Neural-network predictions for materials that may not exist (not calculations):

ML-DD-RSH-CAM run on Mg2SiO4 (Fd-3m), Li on Mg's site (remark: further charges may be stable) finished: (-1/0) level relative to the valence band maximum = 2.6 eV
ML-r2SCAN+rVV10 with HSE06 band edges run on Sr2MgHfS5 (Cmc21), Mg vacancy (remark: further charges may be stable) finished: (-1/0) level relative to the valence band maximum = 0.9 eV
ML-HSE06 run on (NO₂)₈PaSb₇F₄₈ (Immm, No. 71), Nb atom occupying a Pa lattice site (Nb_Pa) (remark: further charges may be stable) finished: (-1/0) level relative to the valence band maximum = 4.9 eV
ML-DD-RSH-CAM run on SrLaMgTaO₆ (Pc, No. 7), vacant O site (Va_O) (remark: further charges may be stable) finished: (-1/0) level relative to the valence band maximum = 6.1 eV
ML-HSE06 run on PtS₂ (R3̄m, No. 166), F atom occupying a S lattice site (F_S) (remark: further charges may be stable) finished: (-1/0) level relative to the valence band maximum = 1.7 eV
ML-HSE06 run on AlBO₃ (R3̄c, No. 167), vacant O site (Va_O) (remark: further charges may be stable) finished: (-1/0) level relative to the valence band maximum = 7.0 eV
ML-r2SCAN with HSE06 band edges run on HfO₂ (P2₁/c, No. 14), Al atom occupying a Hf lattice site (Al_Hf) (remark: further charges may be stable) finished: (-1/0) level relative to the valence band maximum = 1.0 eV
ML-r2SCAN with HSE06 band edges run on CsKNa2Se2O8 (P-1), Ce on Na's site (remark: further charges may be stable) finished: (-1/0) level relative to the valence band maximum = 4.7 eV
ML-DD-RSH-CAM run on Sr(NO₃)₂ (Pa3̄, No. 205), Ba atom occupying a Sr lattice site (Ba_Sr) (remark: further charges may be stable) finished: (-1/0) level relative to the valence band maximum = 7.9 eV
ML-r2SCAN+rVV10 with HSE06 band edges run on Rb₂Te₃ (Pnma, No. 62), Mo atom occupying a Te lattice site (Mo_Te) (remark: further charges may be stable) finished: (-1/0) level relative to the valence band maximum = 1.2 eV
ML-r2SCAN+rVV10 with HSE06 band edges run on ordered W₀.₅Mo₀.₅S₂ (P3̄m1, No. 164), Ti atom occupying a W lattice site (Ti_W) (remark: further charges may be stable) finished: (-1/0) level relative to the valence band maximum = 0.2 eV
ML-HSE06 run on Mg3CdTe4 (P-43m), Cd on Te's site (remark: further charges may be stable) finished: (-1/0) level relative to the valence band maximum = 2.5 eV
ML-r2SCAN+rVV10 with HSE06 band edges run on ZnIr₂S₄ (Fd3̄m, No. 227), Al atom occupying an Ir lattice site (Al_Ir) (remark: further charges may be stable) finished: (-1/0) level relative to the valence band maximum = 1.8 eV
ML-r2SCAN with HSE06 band edges run on CaV₂O₆ (Pmn2₁, No. 31), Ge atom occupying a Ca lattice site (Ge_Ca) (remark: further charges may be stable) finished: (-1/0) level relative to the valence band maximum = 3.2 eV
ML-r2SCAN+rVV10 with HSE06 band edges run on CaAgTmTe3 (P21/m), Tm on Ca's site (remark: further charges may be stable; 4f levels left out) finished: (-1/0) level relative to the valence band maximum = 1.4 eV
ML-DD-RSH-CAM run on Ba₃(BO₃)As (P6₃/mmc, No. 194), N atom occupying an O lattice site (N_O) (remark: further charges may be stable) finished: (-1/0) level relative to the valence band maximum = 0.9 eV
ML-r2SCAN+rVV10 with HSE06 band edges run on KAu3GeS4 (No. 15), substitutional Zn impurity at the K site (remark: further charges may be stable) finished: (-1/0) level relative to the valence band maximum = 1.4 eV
ML-r2SCAN with HSE06 band edges run on MgZn3S4 (P-43m), Ni on Mg's site (remark: further charges may be stable) finished: (-1/0) level relative to the valence band maximum = 2.6 eV
ML-r2SCAN with HSE06 band edges run on Ba₄OBr₆ (P6₃mc, No. 186), Na atom occupying a Ba lattice site (Na_Ba) (remark: further charges may be stable) finished: (-1/0) level relative to the valence band maximum = 1.5 eV
ML-r2SCAN+rVV10 with HSE06 band edges run on ZnGaTeS (Cc, No. 9), vacant Ga site (Va_Ga) (remark: further charges may be stable) finished: (-1/0) level relative to the valence band maximum = 0.3 eV
ML-r2SCAN with HSE06 band edges run on Hf₃N₄ (I4̄3d, No. 220), Fe atom occupying a Hf lattice site (Fe_Hf) (remark: further charges may be stable) finished: (-1/0) level relative to the valence band maximum = 0.3 eV
ML-HSE06 run on Na₅SrTaP₄ (Cc, No. 9), Li atom occupying a Sr lattice site (Li_Sr) (remark: further charges may be stable) finished: (-1/0) level relative to the valence band maximum = 0.4 eV
ML-HSE06 run on BaSe2 (C2/c), F on Se's site (remark: further charges may be stable) finished: (-1/0) level relative to the valence band maximum = 0.6 eV
ML-HSE06 run on K₃VO₃S (P2₁/m, No. 11), N atom occupying a S lattice site (N_S) (remark: further charges may be stable) finished: (-1/0) level relative to the valence band maximum = 2.2 eV
ML-HSE06 run on chalcopyrite In₀.₅Ga₀.₅As, Ni atom occupying an In lattice site (Ni_In) (remark: further charges may be stable) finished: (-1/0) level relative to the valence band maximum = 0.1 eV
ML-r2SCAN with HSE06 band edges run on MgSn(BO₃)₂ (R3̄, No. 148), Be atom occupying a B lattice site (Be_B) (remark: further charges may be stable) finished: (-1/0) level relative to the valence band maximum = 1.9 eV
ML-r2SCAN+rVV10 with HSE06 band edges run on RbTeS₃ (P1̄, No. 2), vacant Te site (Va_Te) (remark: further charges may be stable) finished: (-1/0) level relative to the valence band maximum = 1.2 eV
ML-DD-RSH-CAM run on WSeO (P3̄m1, No. 164), vacant Se site (Va_Se) (remark: further charges may be stable) finished: (-1/0) level relative to the valence band maximum = 1.3 eV
ML-DD-RSH-CAM run on TiSn₂O₄ (P4₂/mbc, No. 135), Al atom occupying a Ti lattice site (Al_Ti) (remark: further charges may be stable) finished: (-1/0) level relative to the valence band maximum = 0.3 eV
ML-HSE06 run on Y2Er3Ag3Bi4S15 (P-1), Er on Bi's site (remark: further charges may be stable; 4f levels left out) finished: (-1/0) level relative to the valence band maximum = 2.1 eV
ML-DD-RSH-CAM run on ordered AgGaSe₁.₅S₀.₅ (C2, No. 5), N atom occupying a Se lattice site (N_Se) (remark: further charges may be stable) finished: (-1/0) level relative to the valence band maximum = 0.4 eV
ML-r2SCAN with HSE06 band edges run on sillenite Bi₁₂SiO₂₀, Al atom occupying a Si lattice site (Al_Si) (remark: further charges may be stable) finished: (-1/0) level relative to the valence band maximum = 0.4 eV